This document contains no calculations or measurements, only machine-learned estimates of what each named method would give. Some random noise has been added.

Within estimated HSE06, the complex binding energy (energy released on pairing) for neutral defects for the Sb_Al–C_Al pair in θ-aluminium oxide comes to about 1.2 eV.
Result for a bismuth–boron defect pair (Bi$_{Se}$–B$_{i}$) in 2H-tungsten(IV) selenide, estimated HSE06 level, binding energy E$_b$ (neutral pair from neutral constituents, positive if bound): 1.8 eV.
When the In(101)/TiN(110) stack with an amount of P equivalent to 0.62 ML between the layers (remark: this method has passed no lab check, and failed one on pairs that react) is treated with estimated r2SCAN+rVV10, the relaxed separation energy per unit area is 1.2 J m-2.
Method: estimated HSE06; property: E_bind for neutral pair from neutral constituents (> 0 is attractive); structure: a Sb–Cu defect pair (Sb_Si–Cu_i) in Si-I; value: 0.2 eV.
The short answer is that the estimated HSE06 Eb (neutral defects, positive = bound) for As on Ti's site next to interstitial Fe in anatase TiO2 (I41/amd) is 0.8 eV.
The estimated HSE06 number for the pairing energy for neutral defects (> 0 is attractive) of the complex formed by C at the Se position and C at the Se position in 2H-WSe$_{2}$ (P6$_{3}$/mmc) is 0.7 eV.
Question: For C on Si's site next to P on Si's site in zinc-blende SiGe (F-43m, an ordered alloy), what is the binding energy (positive if they attract) (between neutral defects) in estimated HSE06? Answer: 0.29 eV.
Entry for Hf_B–N_As in cubic BAs (#216): estimated HSE06 binding energy (positive if they attract) (between neutral defects) = 3.2 eV.
